According to ML-DFT-r2SCAN, C solute in Mo at 550 K has a Gibbs energy of GB segregation of -2.27 eV. At the ML-r2SCAN+U level, the (Ru_Mn + Mn_Ru) defect complex in RuMnO2 (C2/m) (charge: 0) shows a formation energy of a pair of neighbouring anti-site defects of 0.54 eV. At the ML-r2SCAN+rVV10 with HSE06 band edges level, HfSiS/ML ZrNCl (remark: this method failed a lab check) shows an n-type Schottky barrier of 0.30 eV. According to ML-DFT-r2SCAN, La2Ta3Ni18Mo (C222) has a ΔE_f of -0.25 eV atom⁻¹.